compound	symmetry	functional	result
LuCrO3	Imma	ML-hybrid DFT (HSE06)	high-frequency dielectric constant 4.72
ZnCdIn4Te8	I-4, no. 82	ML-hybrid DFT (HSE06)	high-frequency dielectric constant 8.3
PtInS4	P-1	ML-hybrid DFT (HSE06)	high-frequency dielectric constant 8.5
HfTcFeSb	F-43m, no. 216	ML-DFT (r2SCAN)	high-frequency dielectric constant ε∞ (r2SCAN) 27.0
HgBe4I10	P1, no. 1	ML-DFT (r2SCAN)	high-frequency dielectric constant ε∞ (r2SCAN) 3.67
La5W2O12	C2/m	ML-hybrid DFT (HSE06)	high-frequency dielectric constant 4.58
C20H24CoN14O4	P-1, no. 2	ML-r2SCAN and r2SCAN+rVV10	high-frequency dielectric constant 2.90
K2V2Si3Sn3O15	P21	ML-hybrid DFT (HSE06)	high-frequency dielectric constant 3.30
V2O3(SO3)2	P21/c, no. 14	ML-DFT (r2SCAN)	high-frequency dielectric constant ε∞ (r2SCAN) 3.95
Fe2OTe2	Cmc21, no. 36	ML-DFT (r2SCAN)	high-frequency dielectric constant 11.6
LiHf2IO6	P1, no. 1	ML-hybrid DFT (HSE06)	high-frequency dielectric constant 4.04
Lu2FeTiO6	P-1, no. 2	ML-r2SCAN+U and HSE06	high-frequency dielectric constant 4.64